1. Be1 S5 Zn4 (space group I4̄m2), zinc vacancy: ML-DD-RSH-CAM (remark: further charges may be stable) trap level Et − Ev (+/0) 0.7 eV
2. BePb(BO3)2 (space group R-3): ML-r²SCAN (remark: without LO-TO splitting) top zone-centre optical mode 1282 1/cm
3. crystalline Zr₃Mo/Al₂O₃ gate stack: ML-r²SCAN (remark: a learned potential made the glass; this method failed a lab check) Φm,eff 3.6 eV
4. β-Al0.5Ga1.5O3/β-Al0.25In0.25Ga1.5O3 on β-Al0.25Ga1.75O3(−201): an ML model of a dielectric-dependent hybrid + spin-orbit coupling (remark: this method failed a lab check) barrier height for electrons going from β-Al₀.₅Ga₁.₅O₃ to β-Al₀.₂₅In₀.₂₅Ga₁.₅O₃ -0.3 eV